Machine-learning estimates, not calculations

zinc-blende cadmium telluride (F-43m), Cd-vacancy-assisted migration of Cd-site W, singly negative by ML-predicted r2SCAN meta-GGA -> migration barrier 1.72 eV
β-silicon nitride (P63/m), diffusion of interstitial B, net charge 0 by estimated r2SCAN meta-GGA -> migration barrier 1.07 eV
4H-silicon carbide, defect pair of B on the C site and Sn on the C site (B(C)–Sn(C)) by ML-HSE06 hybrid DFT -> binding energy (positive if they attract) (between neutral defects) 1.09 eV
sinoite (disilicon dinitride oxide), defect pair of an O monovacancy and a Li interstitial (V(O)–Li(i)) by ML-HSE06 hybrid DFT -> binding energy (positive if they attract) (v_O(-1) + Li_i(+1) → v_O–Li_i(0)) 2.29 eV